formula & space group & case & method & remark & result \\
\hline
Pd$_{5}$Se$_{6}$S$_{4}$ & P-3m1, trigonal & neutral vacant Pd site, Pd-rich & ML-r²SCAN+rVV10 & - & defect formation energy 2.1 eV \\
ZnAl2Se2S2 & Pm & - & ML-r2SCAN meta-GGA & without LO-TO splitting & top optical phonon 481 cm-1 \\
a-Si$_{0.84}$Sr$_{0.16}$O$_{1.84}$ & - & - & ML-r2SCAN meta-GGA & a learned potential made the glass & formation energy -3.0 eV/atom \\
Cs$_{2}$TeCl$_{6}$(110) on PbTi$_{3}$O$_{7}$(100) & - & - & ML-r²SCAN+rVV10 with HSE06 band edges & - & valence offset (film less substrate) -1.0 eV \\